{"compound": "Al1 C2 Ta4", "space_group": "Pbcn", "method": "ML-r2SCAN", "lowest plasma frequency ω_p [eV]": 2.20}
{"compound": "Amm2 BaTiO3(100) on I4/mmm Sr2ZrO4(001)", "method": "ML-r2SCAN+rVV10", "shortest interatomic distance across the interface [Å]": 1.88}